Estimates for ideal, clean interfaces

compound & method & remark & work of separation [J/m²] \\
\hline
RbTbSe₂(11-20) deposited on Sr₂NI(0001) & ML-estimated r2SCAN+rVV10 & - & 0.29 \\
P63/mcm Zr5Si3(10-10) on Pnma ZrGe(110) & ML-estimated r2SCAN+rVV10 & - & 3.72 \\
NiAl(111) deposited on Ru₄Si₃(001) & ML-estimated r2SCAN+rVV10 & - & 3.59 \\
Ti₂InN(0001) deposited on La₂O₂Se(0001) & ML-estimated r2SCAN+rVV10 & this method failed a lab check: work of separation & 1.93 \\
bcc W(111) deposited on Ba₂NF(01-12) & ML-estimated r2SCAN+rVV10 & this method failed a lab check: work of separation & 1.72 \\
TaN(10-10) (P-6m2) deposited on CuAl₂(211) & ML-estimated r2SCAN+rVV10 & - & 1.81 \\
PrCd(111) deposited on Ti₅Se₄(100) & ML-estimated r2SCAN+rVV10 & - & 1.29 \\
Fm-3m Rh(111) on Pm-3m Pd3Sn(111) & ML-estimated r2SCAN+rVV10 & - & 3.62 \\
Cd(0001) on NbB(010) (CrB structure) & ML-estimated r2SCAN+rVV10 & this method has passed no lab check, and failed one on pairs that react & 2.62 \\
Cu₃Au(111)–BeAl₂O₄(100) interface & ML-estimated r2SCAN+rVV10 & this method failed a lab check: a work of adhesion's change between two substrates & 1.53 \\
MgAl₂O₄(110) deposited on SrSnO₃(001) & ML-estimated r2SCAN+rVV10 & - & 2.84 \\
Pd₃Sn(110) deposited on PtGe(001) & ML-estimated r2SCAN+rVV10 & - & 2.82 \\
Mg(0001) deposited on NbTe₄(111) & ML-estimated r2SCAN+rVV10 & - & 1.01 \\
Cu(100) deposited on Bi₂MgO₆(100) & ML-estimated r2SCAN+rVV10 & this method failed a lab check: work of separation & 3.05 \\
Fm-3m SrCl2(111) on I4/mmm Th2N2Te(102) & ML-estimated r2SCAN+rVV10 & - & 0.35 \\
Cmcm ScGe2(010) on C2/m Ni3Sn4(001) & ML-estimated r2SCAN+rVV10 & - & 2.06 \\
Ta₄N₅(100) deposited on TiSe(10-10) & ML-estimated r2SCAN+rVV10 & - & 1.82 \\
P42/mnm MoO2(101) on I4/mcm Mo5Si3(101) & ML-estimated r2SCAN+rVV10 & - & 3.34 \\
Rh(001)–WO₃(−101) interface & ML-estimated r2SCAN+rVV10 & this method failed a lab check: a work of adhesion's change between two substrates & 0.99 \\
Fm-3m Na2Se(111) on R-3c Ga2O3(0001) & ML-estimated r2SCAN+rVV10 & - & 1.75 \\
SmRh(100) deposited on Bi₂SiO₅(100) & ML-estimated r2SCAN+rVV10 & this method failed a lab check: work of separation & 3.14 \\
Fm-3m NdS(100) on Fm-3m Rb2Se(111) & ML-estimated r2SCAN+rVV10 & this method failed a lab check: work of separation & 0.31 \\
YSi(001) deposited on NiGe(011) & ML-estimated r2SCAN+rVV10 & - & 2.35 \\
Nb₃Sn(110) deposited on Ir₃Si(110) & ML-estimated r2SCAN+rVV10 & - & 6.39 \\